Estimates for ideal, clean interfaces

C2/m ZnV2O6(001) on Pna21 MgSiN2(100) by ML-estimated r2SCAN+rVV10 -> work of separation 1.56 J/m²
Pd(111)–orthorhombic perovskite-structured CaTiO₃(100) interface by ML-estimated r2SCAN+rVV10 (remark: this method failed a lab check: a work of adhesion's change between two substrates) -> work of separation 1.08 J/m²
Pnnm PtGe2(101) on P6/mmm TaB2(10-12) by ML-estimated r2SCAN+rVV10 -> work of separation 3.11 J/m²
Mo₃Te₄(01-12) [R-3]/K₂PtCl₄(201) [P4/mmm] stack by ML-estimated r2SCAN+rVV10 (remark: this method failed a lab check: work of separation) -> work of separation 0.41 J/m²
SmRh(111) [Pm-3m]/TaS₂(0001) [P6₃/mmc] stack by ML-estimated r2SCAN+rVV10 -> work of separation 2.49 J/m²
MoB₂(10-14) [R-3m]/Gd₂BiO₂(103) [I4/mmm] stack by ML-estimated r2SCAN+rVV10 -> work of separation 1.77 J/m²
NdSe(100) [Fm-3m]/CaWO₄(001) [I4₁/a] stack by ML-estimated r2SCAN+rVV10 (remark: this method failed a lab check: work of separation) -> work of separation 0.84 J/m²
AgInS₂(101) [I-42d]/Ga₂Te₅(100) [I4/m] stack by ML-estimated r2SCAN+rVV10 -> work of separation 0.39 J/m²
I4/mcm CuAl2(110) on P6/mmm SrAg5(11-21) by ML-estimated r2SCAN+rVV10 -> work of separation 1.91 J/m²
FePt(100) [P4/mmm]/CaCrO₄(100) [I4₁/amd] stack by ML-estimated r2SCAN+rVV10 (remark: this method failed a lab check: work of separation) -> work of separation 1.85 J/m²
YNi₂(110) [Fd-3m]/LuNiSb(110) [F-43m] stack by ML-estimated r2SCAN+rVV10 (remark: this method failed a lab check: work of separation) -> work of separation 2.82 J/m²
BaAgSb(10-10) [P6₃/mmc]/SiO₂(001) [P4₁2₁2] stack by ML-estimated r2SCAN+rVV10 -> work of separation 1.51 J/m²
I41/amd Mo2N(100) on R-3m TlBiS2(10-14) by ML-estimated r2SCAN+rVV10 (remark: this method failed a lab check: work of separation) -> work of separation 2.03 J/m²
MoB₂(10-11) [R-3m]/AcH₂(111) [Fm-3m] stack by ML-estimated r2SCAN+rVV10 -> work of separation 2.31 J/m²
GeO₂(110) [P4₂/mnm]/MgCN₂(01-12) [R-3m] stack by ML-estimated r2SCAN+rVV10 -> work of separation 0.73 J/m²
Cu(100) [Fm-3m]/PbF₂(111) [Fm-3m] stack by ML-estimated r2SCAN+rVV10 (remark: this method failed a lab check: work of separation) -> work of separation 0.68 J/m²